Compound & Space group & Functional & Remark & Result \\
\hline
a-Si$_{0.8}$Lu$_{0.2}$O$_{1.9}$ on WS$_{2}$ monolayer & - & ML-r2SCAN with hybrid band edges & a learned potential made the glass; this method failed a lab check & conduction band discontinuity (Si$_{0.8}$Lu$_{0.2}$O$_{1.9}$ minus WS$_{2}$) 2.42 eV \\
film of orthorhombic SrH$_{2}$(100) on tetragonal InGaP$_{2}$(112) [zincblende (110)] & - & ML-r2SCAN+rVV10 with HSE06 band edges & - & VBM of SrH$_{2}$ relative to InGaP$_{2}$ -1.71 eV \\
tantalum calcium aluminum boron oxide glass (Ca/(Ta+Ca+Al+B) = 0.32, Al/(Ta+Ca+Al+B) = 0.18, B/(Ta+Ca+Al+B) = 0.15) & - & ML-r2SCAN+rVV10 & a learned potential made the glass & formation energy relative to the pure elements -3.13 eV per atom \\
Sc$_{8}$Ti$_{9}$InB$_{36}$ & R$\bar{3}$m, no. 166 & ML-r2SCAN & - & formation energy from the elements -0.95 eV per atom \\